# Output of a DFT surrogate

[ML-r²SCAN+rVV10] rhombohedral CdAlPSe (#160): E_f = -0.68 eV per atom